Estimated by a model fitted to DFT

estimated r2SCAN+rVV10 run on film of Ni₃Ge(111) on Mo₅Ge₃(101) finished: work of separation = 3.38 J/m²
estimated r2SCAN+rVV10 run on V₂C(110) (ζ-Fe2N type) with a Nb(110) overlayer (remark: this method has passed no lab check, and failed one on pairs that react) finished: work of separation = 4.46 J/m²
estimated r2SCAN+rVV10 run on Pm-3m VTc(100) on I-43m Li3NbO4(100) (remark: this method failed a lab check: work of separation) finished: work of separation = 3.26 J/m²
estimated r2SCAN+rVV10 run on film of Sb(011̄5) on ZnGeO₃(0001) (remark: this method failed a lab check: work of separation) finished: work of separation = 0.39 J/m²
estimated r2SCAN+rVV10 run on film of NbRh₃(100) on Ca₂PI(101̄4) (remark: this method failed a lab check: work of separation) finished: work of separation = 1.94 J/m²
estimated r2SCAN+rVV10 run on film of Cu₂ZnGeTe₄(001) on ScNiSb(100) finished: work of separation = 1.86 J/m²
estimated r2SCAN+rVV10 run on film of Cu(100) on Po(100) finished: work of separation = 1.53 J/m²
estimated r2SCAN+rVV10 run on film of Ni₃Si(111) on PrCd(111) finished: work of separation = 2.74 J/m²
estimated r2SCAN+rVV10 run on film of Fe(111) on CsICl₂(101̄1) (remark: this method failed a lab check: work of separation) finished: work of separation = 1.65 J/m²
estimated r2SCAN+rVV10 run on film of TiSe(101̄0) on CdP₂(100) (remark: this method failed a lab check: work of separation) finished: work of separation = 0.44 J/m²
estimated r2SCAN+rVV10 run on film of Co₂Al₉(001) on SrMg₂As₂(101̄1) (remark: this method failed a lab check: work of separation) finished: work of separation = 1.23 J/m²
estimated r2SCAN+rVV10 run on film of NbIr(101) on BaSe(100) (remark: this method failed a lab check: work of separation) finished: work of separation = 1.56 J/m²